Approximate values from a learned model for known or invented materials (not simulated directly):

With ML-DFT-r2SCAN, we obtain for intermetallic HfZn₅ (space group P6/mmm) an interband contribution to ε2 at 0.75 eV of 28.9.
With ML-DFT-r2SCAN, we obtain for BaHf₈Co₃As₂Pt₅ (space group P4̄2m) an interband contribution to ε2 at 0.75 eV of 29.6.
Calculations on hafnium chromium tantalum boride (HfCrTa₂B₄) (space group Pmm2) with ML-DFT-r2SCAN yield an interband contribution to ε2 at 0.75 eV of 42.2.
With ML-DFT-r2SCAN, we obtain for Na₂B₂Cu (space group Pmma) an interband contribution to ε2 at 0.75 eV of 12.0.
With ML-DFT-r2SCAN, we obtain for manganese tantalum chromium boride (MnTaCrB) (space group R3m) an interband contribution to ε2 at 0.75 eV of 39.5.
With ML-DFT-r2SCAN, we obtain for titanium scandium vanadium boride (Ti₂ScVB₈) (space group P6/mmm) an interband contribution to ε2 at 0.75 eV of 39.0.
Calculations on intermetallic YPd₄In₂Al (space group R3̄m) with ML-DFT-r2SCAN yield an interband contribution to ε2 at 0.75 eV of 36.9.
Calculations on intermetallic ZrPdZn₂ (space group F4̄3m) with ML-DFT-r2SCAN yield an interband contribution to ε2 at 0.75 eV of 15.7.